Surrogate-model predictions

ML-predicted r2SCAN+rVV10 gives a hexagonal AuSn(10-10)/rhombohedral Ni3C(01-12) junction an interfacial work of separation of 3.04 J/m2.
ML-predicted r2SCAN+rVV10 predicts that a hexagonal Sr(10-10)/half-Heusler YPtSb(110) junction (remark: this method failed a lab check: work of separation) has an interfacial work of separation of 1.79 J/m2.
ML-predicted r2SCAN+rVV10 gives R-3m Ti8C5(01-12) on P63/mmc Cd(10-11) an interfacial work of separation of 2.21 J/m2.
ML-predicted r2SCAN+rVV10 gives P63/mmc Ru(10-11) on Pnma Ni3B(011) an interfacial work of separation of 4.82 J/m2.
ML-predicted r2SCAN+rVV10 gives a ReO3-type ScF3(110)/orthorhombic InS(010) junction an interfacial work of separation of 0.75 J/m2.
ML-predicted r2SCAN+rVV10 gives a cubic GaSb(110)/half-Heusler LiAlGe(110) junction an interfacial work of separation of 1.64 J/m2.
ML-predicted r2SCAN+rVV10 predicts that Fd-3m LaRh2(111) on I4/mmm BaO2(001) (remark: this method failed a lab check: work of separation) has an interfacial work of separation of 2.8 J/m2.
ML-predicted r2SCAN+rVV10 predicts that the MnP-structured NiGe(111)/RuAl(110) interface (remark: this method has passed no lab check, and failed one on pairs that react) has an interfacial work of separation of 3.7 J/m2.
ML-predicted r2SCAN+rVV10 gives a rhombohedral B6P(0001)/t-HfO2(101) junction an interfacial work of separation of 2.32 J/m2.
ML-predicted r2SCAN+rVV10 predicts that an antifluorite Ir2P(100)/monoclinic Ni3Sn4(001) junction has an interfacial work of separation of 3.7 J/m2.
ML-predicted r2SCAN+rVV10 gives a cubic TaIr3(111)/cubic ScB12(111) junction an interfacial work of separation of 6.05 J/m2.
ML-predicted r2SCAN+rVV10 predicts that Pnnm CuSe2(101) on P63/mmc C(0001) has an interfacial work of separation of 0.27 J/m2.
ML-predicted r2SCAN+rVV10 gives a cubic Mo3Si(111)/orthorhombic PdGe(011) junction an interfacial work of separation of 3.58 J/m2.
ML-predicted r2SCAN+rVV10 gives a tetragonal Ta3B2(100)/orthorhombic SrH2(011) junction (remark: this method failed a lab check: work of separation) an interfacial work of separation of 2.35 J/m2.
ML-predicted r2SCAN+rVV10 gives a monoclinic TaTe2(20-1)/rhombohedral AgInO2(11-20) junction (remark: this method failed a lab check: work of separation) an interfacial work of separation of 0.62 J/m2.
ML-predicted r2SCAN+rVV10 predicts that a hexagonal Hf(0001)/α-Ga(111) junction has an interfacial work of separation of 3.3 J/m2.
ML-predicted r2SCAN+rVV10 predicts that a trigonal Ta2C(0001)/hexagonal AuSn(10-10) junction has an interfacial work of separation of 3.27 J/m2.
ML-predicted r2SCAN+rVV10 predicts that an orthorhombic Ir2Si(001)/orthorhombic ScSi(111) junction has an interfacial work of separation of 4.01 J/m2.
ML-predicted r2SCAN+rVV10 gives an orthorhombic Ru5Si3(010)/tetragonal NbAs(001) junction an interfacial work of separation of 4.75 J/m2.
ML-predicted r2SCAN+rVV10 gives P63/mmc Ti(10-10) on Pm-3m YMg(110) an interfacial work of separation of 2.71 J/m2.
ML-predicted r2SCAN+rVV10 gives a cubic ScB12(111)/cubic Mg2Ge(111) junction (remark: this method failed a lab check: work of separation) an interfacial work of separation of 1.85 J/m2.
ML-predicted r2SCAN+rVV10 predicts that the B-type pentoxide-structured Ta2O5(110)/In(101) interface (remark: this method failed a lab check: a work of adhesion's change between two substrates) has an interfacial work of separation of 0.82 J/m2.
ML-predicted r2SCAN+rVV10 gives a trigonal SrMg2As2(0001)/rhombohedral RbPrSe2(0001) junction an interfacial work of separation of 0.38 J/m2.
ML-predicted r2SCAN+rVV10 gives a tetragonal MnGa(001)/cubic Ta3Al2C(100) junction an interfacial work of separation of 3.89 J/m2.